According to ML-DFT-r2SCAN, amorphous La58C29Ge13 oxide (remark: a learned potential made the glass) has an ε(0) of 18. At the ML-r²SCAN+rVV10 level, Mg(0001) on BaF2(111) (fluorite structure) (remark: this method failed a lab check) shows a work of separation (WoS) of 0.4 J m-2. At the ML-DFT-r2SCAN level, a (010)-oriented FeLiGeO4 surface in Pnma shows an ionization potential of 6.2 eV. According to ML-DFT-r2SCAN, the ZnO(10-10)–YCu5 interface has an interfacial energy of -1.4 J m-2. According to ML-r²SCAN+rVV10, Na4Al3Tl2Rh3O12 in P-4m2 has an estimated E_gap of 0.9 eV. According to ML-DFT-r2SCAN, a (31-3)-oriented Nb8B8O31S surface in Cm has a surface formation energy of 0.7 J m-2. According to ML-DFT-r2SCAN, a dilute solid solution of calcium in tin in I4_1/amd has a solution energy E_sol (elemental solute reference) of -1.1 eV. According to ML-DFT-r2SCAN, the ZnO(000-1)–Ti3Au interface has an interfacial energy of -4.0 J m-2. According to ML-DFT-HSE06, O on As's site in TaRuAs in F-43m (remark: further charges may be stable) has a trap level Et − Ev (+/0) of 0.3 eV. At the ML-DFT-r2SCAN level, K2Au3S2Br in R-3m shows an incompressibility of 17 GPa. According to ML-r²SCAN+rVV10, a bilayer of CoS (remark: this method failed a lab check) has an interlayer separation energy of 0.41 J m-2. According to ML-DFT-r2SCAN, AgNaCO3 in P2 has a static dielectric constant of 7.